Surrogate-model predictions

* cubic diamond (C), single O interstitial in the first coordination shell of As at a site normally held by C: ML-HSE06 binding energy evaluated at the conduction band's bottom 2.71 eV
* InGaZnO4 in P2/m, B on Zn's site next to Na on Zn's site, an ordered alloy: ML-estimated HSE06 energy released by the reaction B_Zn(+1) + Na_Zn(-1) → B_Zn–Na_Zn(0) 0.67 eV
* rhombohedral perovskite LaAlO3, nearest-neighbor pair of substitutional Y on the Al sublattice and In on the Al site: ML-HSE06 E_B (neutral) -0.01 eV
* beta-SiC, B_C-F_i pair: surrogate HSE06 binding energy of the -2 complex -0.35 eV
* β-Ga2O3, Ag occupying one Ga site paired with one Hf atom in place of a host Ga atom at nearest-neighbour distance: estimated HSE06 pair binding energy (Ag_Ga(-1) + Hf_Ga(+1) → Ag_Ga–Hf_Ga(0)) 0.59 eV
* wurtzite GaN in P63mc, Ca on Ga's site next to Nb on Ga's site: ML-HSE06 neutral-state association energy 2.93 eV
* zinc-blende GaAs, W-on-Ga substitution adjacent to Br on the As sublattice: surrogate HSE06 binding energy (positive if they attract) (Br_As(0) + W_Ga(+1) → Br_As–W_Ga(+1)) 1.07 eV
* HfZrO4 in Pc, nearest-neighbour pair of Cu at a site normally held by Hf and one Li atom in an interstitial position, an ordered alloy: estimated HSE06 pair binding energy for a Fermi level at mid-gap 1.39 eV
* monoclinic ZrO2, one Te atom in place of a host O atom with Sr substituting for Zr as its nearest neighbour: estimated HSE06 binding energy (positive if they attract) (Sr_Zr(-2) + Te_O(+2) → Sr_Zr–Te_O(0)) 1.7 eV
* ferroelectric orthorhombic HfO2, Al on Hf's site next to In on Hf's site: ML-HSE06 association energy for Al_Hf(0) + In_Hf(0) → Al_Hf–In_Hf(0) 1.24 eV
* wurtzite ZnO, nearest-neighbor pair of a N_i interstitial and a Ge_Zn substitution: ML-estimated HSE06 neutral binding energy 2.14 eV
* hexagonal La2O3, interstitial C adjacent to F occupying one O site: ML-predicted HSE06 binding energy (attraction positive) for F_O(+1) + C_i(+2) → F_O–C_i(+3) -0.12 eV
* 2H-WSe2 in P63/mmc, Sc in place of one W atom beside substitutional N on the Se sublattice: surrogate HSE06 binding energy with the Fermi level at mid-gap -0.02 eV
* bixbyite In2O3, Al occupying one In site as a nearest neighbour of one Ag atom in place of a host In atom: ML-estimated HSE06 association energy for Ag_In(-2) + Al_In(0) → Ag_In–Al_In(-2) 0.08 eV
* alpha-BeO, first-neighbour pair formed by the Nb_Be substitutional defect and Ti at a site normally held by Be: ML-predicted HSE06 binding energy for Nb_Be(+1) + Ti_Be(0) → Nb_Be–Ti_Be(+1) 0.98 eV
* theta-Al2O3, Be_Al substitutional defect directly beside Hf at a site normally held by Al: ML-predicted HSE06 reaction energy gain for Be_Al(-1) + Hf_Al(+1) → Be_Al–Hf_Al(0) 0.73 eV